Rough figures, taken from calculations and perturbed at random

Compound & Symmetry & Case & Functional & Remark & Result \\
\hline
Hf1 O2 & Pca2$_1$, orthorhombic & carbon–fluorine complex (C$_{O}$–F$_{O}$) & approximate hybrid DFT (HSE06) & - & binding energy (Fermi energy at mid-gap, isolated defects minus complex) 0.65 eV \\
bixbyite In$_2$O$_3$ & Ia$\bar{3}$, cubic & germanium–magnesium complex (Ge$_{In}$–Mg$_{In}$) & approximate hybrid DFT (HSE06) & - & binding energy ((Ge$_{In}$–Mg$_{In}$) (q = +1) from Ge$_{In}$ (q = +1) + Mg$_{In}$ (q = 0), isolated defects minus complex) 0.07 eV \\
β-Ga2O3 & C2/m & S on O's site next to Sn on Ga's site & approximate hybrid DFT (HSE06) & - & binding energy ((S$_{O}$–Sn$_{Ga}$) (q = +1) from S$_{O}$ (q = 0) + Sn$_{Ga}$ (q = +1), isolated defects minus complex) -0.48 eV \\
low quartz (SiO$_2$) & - & germanium–potassium complex (Ge$_{Si}$–K$_{i}$) & approximate hybrid DFT (HSE06) & - & binding energy ((Ge$_{Si}$–K$_{i}$) (q = +1) from Ge$_{Si}$ (q = 0) + K$_{i}$ (q = +1), isolated defects minus complex) -0.14 eV \\
monoclinic ZrO2 & P21/c & Hf on Zr's site next to La on Zr's site & approximate hybrid DFT (HSE06) & the host may rearrange around La_Zr(+2) & binding energy ((Hf$_{Zr}$–La$_{Zr}$) (q = +2) from Hf$_{Zr}$ (q = 0) + La$_{Zr}$ (q = +2), isolated defects minus complex) -0.09 eV \\
rhombohedral LaAlO$_3$ & - & vacancy–vacancy complex (V$_{O}$–V$_{O}$) & approximate hybrid DFT (HSE06) & - & binding energy (neutral defects, isolated defects minus complex) 0.21 eV \\
ZnTe & F-43m & interstitial H next to interstitial H & approximate hybrid DFT (HSE06) & - & binding energy (neutral defects, isolated defects minus complex) 3.99 eV \\
α-Al$_2$O$_3$ & - & carbon–titanium complex (C$_{Al}$–Ti$_{Al}$) & approximate hybrid DFT (HSE06) & C_Al–Ti_Al(0) has rearranged away from the named sites & binding energy ((C$_{Al}$–Ti$_{Al}$) (q = 0) from C$_{Al}$ (q = 0) + Ti$_{Al}$ (q = 0), isolated defects minus complex) 1.58 eV \\
zincblende AlAs & - & beryllium–vacancy complex (Be$_{Al}$–V$_{Al}$) & approximate hybrid DFT (HSE06) & Be_Al–v_Al can rearrange into a lower defect; v_Al can rearrange into a lower defect & binding energy ((Be$_{Al}$–V$_{Al}$) (q = -3) from Be$_{Al}$ (q = -1) + V$_{Al}$ (q = -2), isolated defects minus complex) -0.36 eV \\
wurtzite BeO & - & fluorine–fluorine complex (F$_{O}$–F$_{O}$) & approximate hybrid DFT (HSE06) & - & binding energy ((F$_{O}$–F$_{O}$) (q = 0) from F$_{O}$ (q = -1) + F$_{O}$ (q = +1), isolated defects minus complex) 1.35 eV \\
cubic GaAs & - & beryllium–carbon complex (Be$_{Ga}$–C$_{As}$) & approximate hybrid DFT (HSE06) & - & binding energy ((Be$_{Ga}$–C$_{As}$) (q = -2) from Be$_{Ga}$ (q = -1) + C$_{As}$ (q = -1), isolated defects minus complex) -0.66 eV \\
rutile SnO$_2$ & - & niobium–vacancy complex (Nb$_{Sn}$–V$_{Sn}$) & approximate hybrid DFT (HSE06) & Nb_Sn–v_Sn can rearrange into a lower defect; v_Sn can rearrange into a lower defect & binding energy ((Nb$_{Sn}$–V$_{Sn}$) (q = -2) from Nb$_{Sn}$ (q = +1) + V$_{Sn}$ (q = -3), isolated defects minus complex) 2.69 eV \\
β-Si3N4 & P63/m & Hf on Si's site next to Mg on Si's site & approximate hybrid DFT (HSE06) & some electrons of Hf_Si(-2) may be the host's own & binding energy (Fermi energy at the conduction band edge, isolated defects minus complex) -1.78 eV \\
zinc-blende InP & F-43m & Cd on In's site next to Se on P's site & approximate hybrid DFT (HSE06) & - & binding energy (neutral defects, isolated defects minus complex) 1.99 eV \\
HfZrO4 & Pc & C on O's site next to Mg on Hf's site, an ordered alloy & approximate hybrid DFT (HSE06) & the host may rearrange around C_O–Mg_Hf(+4); C_O–Mg_Hf(+4) may not be converged; the host may rearrange around C_O(+6); C_O(+6) may not be converged & binding energy ((C$_{O}$–Mg$_{Hf}$) (q = +4) from C$_{O}$ (q = +6) + Mg$_{Hf}$ (q = -2), isolated defects minus complex) 3.03 eV \\
h-BN & P6$_3$/mmc, hexagonal & vacancy–hydrogen complex (V$_{N}$–H$_{i}$) & approximate hybrid DFT (HSE06) & - & binding energy ((V$_{N}$–H$_{i}$) (q = 0) from V$_{N}$ (q = +1) + H$_{i}$ (q = -1), isolated defects minus complex) 3.8 eV \\
rutile TiO2 & P42/mnm & Al on Ti's site next to a vacancy of O & approximate hybrid DFT (HSE06) & sensitive to the host's soft mode & binding energy ((Al$_{Ti}$–V$_{O}$) (q = +1) from Al$_{Ti}$ (q = -1) + V$_{O}$ (q = +2), isolated defects minus complex) 0.58 eV \\
HfSiO4 & I41/amd & N on O's site next to a vacancy of O & approximate hybrid DFT (HSE06) & the host may rearrange around N_O–v_O(+7); N_O–v_O(+7) may not be converged; N_O(+5) may not be converged; the host may rearrange around N_O(+5) & binding energy ((N$_{O}$–V$_{O}$) (q = +7) from N$_{O}$ (q = +5) + V$_{O}$ (q = +2), isolated defects minus complex) -1.85 eV \\
wurtzite GaN & P63mc & Be on Ga's site next to F on N's site & approximate hybrid DFT (HSE06) & - & binding energy (neutral defects, isolated defects minus complex) 3.77 eV \\
wurtzite AlN & P63mc & B on Al's site next to Ge on Al's site & approximate hybrid DFT (HSE06) & - & binding energy ((B$_{Al}$–Ge$_{Al}$) (q = -1) from B$_{Al}$ (q = 0) + Ge$_{Al}$ (q = -1), isolated defects minus complex) 0.54 eV \\
C & Fd$\bar{3}$m, cubic & magnesium–tin complex (Mg$_{C}$–Sn$_{C}$) & approximate hybrid DFT (HSE06) & - & binding energy ((Mg$_{C}$–Sn$_{C}$) (q = -2) from Mg$_{C}$ (q = -2) + Sn$_{C}$ (q = 0), isolated defects minus complex) 0.38 eV \\
diamond cubic Si & Fd-3m & In on Si's site next to interstitial Na & approximate hybrid DFT (HSE06) & - & binding energy (neutral defects, isolated defects minus complex) 1.35 eV \\
3C-SiC & F-43m & vacancy of Si next to a vacancy of Si & approximate hybrid DFT (HSE06) & v_Si–v_Si(0) can rearrange into a lower defect; v_Si can rearrange into a lower defect & binding energy (neutral defects, isolated defects minus complex) 0.27 eV \\
CaF2 & Fm-3m & O on F's site next to a vacancy of Ca & approximate hybrid DFT (HSE06) & the host may rearrange around O_F–v_Ca(-1); O_F–v_Ca can rearrange into a lower defect; the host may rearrange around v_Ca(0) & binding energy (neutral defects, isolated defects minus complex) 1.02 eV \\